amorphous Ge–Sb–S (8 at.% Ge, 28 at.% Sb and 64 at.% S)
functional: ML-r2SCAN+D3
remark: a learned potential made the glass
formation energy per atom (ΔEf): -0.22 eV/atom

BiSnPa4Te2 (P2/m, no. 10)
functional: ML-r2SCAN+rVV10
formation enthalpy: -0.60 eV/atom

NiDy2ZnO5 (Immm, no. 71), (011) slab, from the bulk band edges
functional: ML-r2SCAN+U
remark: 4f levels left out
IP: 4.33 eV

Bi(0001) on TiSi2(111) (C54 structure)
functional: ML-r2SCAN+rVV10
remark: this method failed a lab check
work of separation (WoS): 0.65 J/m²

Sr3CuZr4(AsO4)8 (Cm)
functional: ML-DFT-PBEsol
estimated bandgap energy: 0.83 eV

AlAsSb (Sb fraction 0.375)/GaSb on GaAs(001)
functional: ML-HSE06 with spin–orbit coupling
remark: this method failed a lab check
valence band lineup (AlAs0.625Sb0.375 measured from GaSb): -1.04 eV

SnAlLiSe4 (I-4, no. 82), (100) slab
functional: ML-r2SCAN+rVV10
IP: 6.16 eV

Ca9Ba3Te8S4 (P1, no. 1)
functional: ML-r2SCAN+rVV10
remark: without LO-TO splitting
top zone-centre optical mode: 268 cm-1

Ba7RaCa8Pb8Se24 (Pm)
functional: ML-r2SCAN+rVV10
bulk modulus: 45.7 GPa

Zn0.375Cd0.625S0.0625Se0.9375/InAlAs (In fraction 0.875) on InAs(001)
functional: ML-HSE06 with spin–orbit coupling
remark: this method failed a lab check
valence band lineup (Zn0.375Cd0.625S0.0625Se0.9375 measured from In0.875Al0.125As): -0.68 eV

Zr6Si2Se6O9 (C2/m), Sb on O's site, in the growth that favours it most
functional: ML-r2SCAN+rVV10 with HSE06 band edges
remark: further charges may be stable
energy of defect formation with the Fermi level at the gap centre: 2.98 eV

Mg4MnTe4Se (P63/mmc)
functional: ML-r2SCAN+rVV10 and PBEsol+U
electronic contribution to the dielectric constant: 8.4